Estimates for ideal, clean interfaces

[ML-predicted r²SCAN+rVV10] P63/mcm Zr5Al3C(10-11)/Fm-3m Ca(111) stack: interfacial work of separation = 1.83 J/m²
[ML-predicted r²SCAN+rVV10] Pm-3m ZrIr3(111) on Fm-3m PbF2(111) (remark: this method failed a lab check: work of separation): interfacial work of separation = 1.31 J/m²
[ML-predicted r²SCAN+rVV10] Cmcm ZrTe5(010) on Pmn21 AgCd2GaS4(010) (remark: this method failed a lab check: work of separation): interfacial work of separation = 0.29 J/m²
[ML-predicted r²SCAN+rVV10] P4/mmm CoPt(100) on Fm-3m NiSi2(111): interfacial work of separation = 3.7 J/m²
[ML-predicted r²SCAN+rVV10] Im-3m W(111)/R-3m Ba3As2O8(0001) stack (remark: this method failed a lab check: work of separation): interfacial work of separation = 0.81 J/m²
[ML-predicted r²SCAN+rVV10] Pm-3m ScPt(110)/Pnma La2TiO5(100) stack (remark: this method failed a lab check: work of separation): interfacial work of separation = 1.8 J/m²
[ML-predicted r²SCAN+rVV10] Fm-3m Ir(110)/R32 Ni3Se2(10-11) stack: interfacial work of separation = 2.89 J/m²
[ML-predicted r²SCAN+rVV10] Pm-3m ScAl3(110) on P63/mmc NiSb(10-11): interfacial work of separation = 2.95 J/m²
[ML-predicted r²SCAN+rVV10] Fm-3m HgPo(110)/Ama2 Sr2GeSe4(010) stack (remark: this method failed a lab check: work of separation): interfacial work of separation = 0.69 J/m²
[ML-predicted r²SCAN+rVV10] Pm-3n Nb3Au(111) on P21/m V2O5(001) (remark: this method failed a lab check: work of separation): interfacial work of separation = 3.99 J/m²
[ML-predicted r²SCAN+rVV10] Cr(110) on top of Ta3N5(110) (remark: this method failed its lab check): interfacial work of separation = 2.67 J/m²
[ML-predicted r²SCAN+rVV10] P-31m Ta2N(11-2-1)/Fm-3m Ir(111) stack: interfacial work of separation = 5.34 J/m²
[ML-predicted r²SCAN+rVV10] P4/nmm WO3(001)/C2221 BaNb2O6(001) stack: interfacial work of separation = 0.42 J/m²
[ML-predicted r²SCAN+rVV10] Pmn21 AgCd2GaS4(100) on Fm-3m NaCl(110): interfacial work of separation = 0.4 J/m²
[ML-predicted r²SCAN+rVV10] Fd-3m YNi2(111)/Cmcm Zr3AlN(001) stack: interfacial work of separation = 2.79 J/m²
[ML-predicted r²SCAN+rVV10] TiAl(101) on top of GaPO4(01−12) (remark: this method failed a lab check: a work of adhesion's change between two substrates): interfacial work of separation = 1.95 J/m²
[ML-predicted r²SCAN+rVV10] Pm-3m YAg(110) on P21/m MoTe2(001): interfacial work of separation = 1.45 J/m²
[ML-predicted r²SCAN+rVV10] F-43m ZnTe(110) on Fm-3m CeO2(110): interfacial work of separation = 0.45 J/m²
[ML-predicted r²SCAN+rVV10] Pnnm NiSb2(010)/Pm-3n Mo3Ge(100) stack: interfacial work of separation = 2.62 J/m²
[ML-predicted r²SCAN+rVV10] Fm-3m Th(100)/Fm-3m Li2Se(110) stack (remark: this method failed a lab check: work of separation): interfacial work of separation = 0.85 J/m²
[ML-predicted r²SCAN+rVV10] P63/mmc GaS(0001)/Cmce KO(111) stack: interfacial work of separation = 0.26 J/m²
[ML-predicted r²SCAN+rVV10] I4/mcm SrS2(100)/Pmn21 Cu2ZnSiS4(010) stack: interfacial work of separation = 0.99 J/m²
[ML-predicted r²SCAN+rVV10] Fm-3m K2S(110)/Pnma YCrO3(100) stack: interfacial work of separation = 1.26 J/m²
[ML-predicted r²SCAN+rVV10] Pm-3m BaNbO3(111) on Im-3m Na(111): interfacial work of separation = 1.08 J/m²